Machine-learning estimates, not calculations

| Compound | Case | Method | Result |
|---|---|---|---|
| zinc-blende InP | F on P's site next to interstitial Cu | surrogate HSE06 | binding energy, neutral complex from neutral partners 0.62 eV |
| alpha-GaN | S_N-V_N pair | surrogate HSE06 | complex binding energy for total charge +2 -0.25 eV |